Crystal & Functional & Remark & Result \\
\hline
β-Al$_{0.25}$In$_{0.25}$Ga$_{1.5}$O$_{3}$–β-Al$_{0.75}$Ga$_{1.25}$O$_{3}$ heterointerface (substrate: β-Al$_{0.5}$In$_{0.25}$Ga$_{1.25}$O$_{3}$(010)) & an ML model of a dielectric-dependent hybrid with spin–orbit coupling & this method failed a lab check & ΔE$_{v}$ (β-Al$_{0.25}$In$_{0.25}$Ga$_{1.5}$O$_{3}$ relative to β-Al$_{0.75}$Ga$_{1.25}$O$_{3}$) -0.02 eV \\
β-Al$_{0.25}$In$_{0.25}$Ga$_{1.5}$O$_{3}$–β-Al$_{1.25}$Ga$_{0.75}$O$_{3}$ heterointerface (substrate: β-AlIn$_{0.25}$Ga$_{0.75}$O$_{3}$($\bar{2}$01)) & an ML model of a dielectric-dependent hybrid with spin–orbit coupling & this method failed a lab check & ΔE$_{v}$ (β-Al$_{0.25}$In$_{0.25}$Ga$_{1.5}$O$_{3}$ relative to β-Al$_{1.25}$Ga$_{0.75}$O$_{3}$) 0.43 eV \\
β-Al$_{1.25}$In$_{0.25}$Ga$_{0.5}$O$_{3}$–β-Al$_{1.5}$Ga$_{0.5}$O$_{3}$ heterointerface (substrate: β-Ga$_{2}$O$_{3}$($\bar{2}$01)) & an ML model of a dielectric-dependent hybrid with spin–orbit coupling & this method failed a lab check & ΔE$_{v}$ (β-Al$_{1.25}$In$_{0.25}$Ga$_{0.5}$O$_{3}$ relative to β-Al$_{1.5}$Ga$_{0.5}$O$_{3}$) 0.26 eV \\
KTaO$_{3}$–K$_{0.5}$Ag$_{0.5}$Ta$_{0.5}$Nb$_{0.5}$O$_{3}$ heterointerface (substrate: KTa$_{0.5}$Sb$_{0.5}$O$_{3}$(001)) & an ML model of a dielectric-dependent hybrid with spin–orbit coupling & this method failed a lab check & ΔE$_{v}$ (KTaO$_{3}$ relative to K$_{0.5}$Ag$_{0.5}$Ta$_{0.5}$Nb$_{0.5}$O$_{3}$) -0.38 eV \\
PbTiO$_{3}$–BaTiO$_{3}$ heterointerface (substrate: PbSnO$_{3}$(001)) & an ML model of a dielectric-dependent hybrid with spin–orbit coupling & this method failed a lab check & ΔE$_{v}$ (PbTiO$_{3}$ relative to BaTiO$_{3}$) 0.79 eV \\
NaNbO$_{3}$–BaHf$_{0.75}$Ti$_{0.25}$O$_{3}$ heterointerface (substrate: La$_{0.5}$Bi$_{0.5}$AlO$_{3}$(001)) & an ML model of a dielectric-dependent hybrid with spin–orbit coupling & this method failed a lab check & ΔE$_{v}$ (NaNbO$_{3}$ relative to BaHf$_{0.75}$Ti$_{0.25}$O$_{3}$) -0.05 eV \\
β-Al0.25In0.25Ga1.5O3/β-Al0.5In0.5GaO3 on β-Al0.5In0.25Ga1.25O3(010) & an ML model of a dielectric-dependent hybrid with spin–orbit coupling & this method failed a lab check & ΔE$_{v}$ (β-Al$_{0.25}$In$_{0.25}$Ga$_{1.5}$O$_{3}$ relative to β-Al$_{0.5}$In$_{0.5}$GaO$_{3}$) -0.19 eV \\
Ca$_{0.5}$Pb$_{0.5}$Zr$_{0.25}$Hf$_{0.75}$O$_{3}$–KTa$_{0.75}$Sb$_{0.25}$O$_{3}$ heterointerface (substrate: Ba$_{0.5}$Sr$_{0.5}$ZrO$_{3}$(001)) & an ML model of a dielectric-dependent hybrid with spin–orbit coupling & this method failed a lab check & ΔE$_{v}$ (Ca$_{0.5}$Pb$_{0.5}$Zr$_{0.25}$Hf$_{0.75}$O$_{3}$ relative to KTa$_{0.75}$Sb$_{0.25}$O$_{3}$) 0.92 eV \\
LaAl$_{0.25}$Sc$_{0.75}$O$_{3}$–CaSnO$_{3}$ heterointerface (substrate: Ba$_{0.5}$Sr$_{0.5}$TiO$_{3}$(001)) & an ML model of a dielectric-dependent hybrid with spin–orbit coupling & this method failed a lab check & ΔE$_{v}$ (LaAl$_{0.25}$Sc$_{0.75}$O$_{3}$ relative to CaSnO$_{3}$) 0.84 eV \\
Ca$_{0.5}$Pb$_{0.5}$GeO$_{3}$–Ba$_{0.5}$Sr$_{0.5}$TiO$_{3}$ heterointerface (substrate: SrHfO$_{3}$(001)) & an ML model of a dielectric-dependent hybrid with spin–orbit coupling & this method failed a lab check & ΔE$_{v}$ (Ca$_{0.5}$Pb$_{0.5}$GeO$_{3}$ relative to Ba$_{0.5}$Sr$_{0.5}$TiO$_{3}$) 0.48 eV \\
LaGaO3/BaTiO3 on GdScO3(001) & an ML model of a dielectric-dependent hybrid with spin–orbit coupling & this method failed a lab check & ΔE$_{v}$ (LaGaO$_{3}$ relative to BaTiO$_{3}$) -0.28 eV \\
PbHfO$_{3}$–CaZr$_{0.5}$Ti$_{0.5}$O$_{3}$ heterointerface (substrate: NaTaO$_{3}$(001)) & an ML model of a dielectric-dependent hybrid with spin–orbit coupling & this method failed a lab check & ΔE$_{v}$ (PbHfO$_{3}$ relative to CaZr$_{0.5}$Ti$_{0.5}$O$_{3}$) 1.16 eV \\
La$_{0.5}$Y$_{0.5}$InO$_{3}$–PbSnO$_{3}$ heterointerface (substrate: KTaO$_{3}$(001)) & an ML model of a dielectric-dependent hybrid with spin–orbit coupling & this method failed a lab check & ΔE$_{v}$ (La$_{0.5}$Y$_{0.5}$InO$_{3}$ relative to PbSnO$_{3}$) -0.37 eV \\
β-Al$_{0.5}$In$_{0.5}$GaO$_{3}$–β-AlIn$_{0.5}$Ga$_{0.5}$O$_{3}$ heterointerface (substrate: β-Al$_{0.25}$In$_{0.25}$Ga$_{1.5}$O$_{3}$(010)) & an ML model of a dielectric-dependent hybrid with spin–orbit coupling & this method failed a lab check & ΔE$_{v}$ (β-Al$_{0.5}$In$_{0.5}$GaO$_{3}$ relative to β-AlIn$_{0.5}$Ga$_{0.5}$O$_{3}$) 0.25 eV \\
β-Sc$_{2}$O$_{3}$–β-Al$_{0.5}$In$_{0.25}$Ga$_{1.25}$O$_{3}$ heterointerface (substrate: β-Ga$_{2}$O$_{3}$(010)) & an ML model of a dielectric-dependent hybrid with spin–orbit coupling & this method failed a lab check & ΔE$_{v}$ (β-Sc$_{2}$O$_{3}$ relative to β-Al$_{0.5}$In$_{0.25}$Ga$_{1.25}$O$_{3}$) 0.00 eV \\
PbSn$_{0.25}$Ti$_{0.75}$O$_{3}$–KNbO$_{3}$ heterointerface (substrate: KNbO$_{3}$(001)) & an ML model of a dielectric-dependent hybrid with spin–orbit coupling & this method failed a lab check & ΔE$_{v}$ (PbSn$_{0.25}$Ti$_{0.75}$O$_{3}$ relative to KNbO$_{3}$) 0.77 eV \\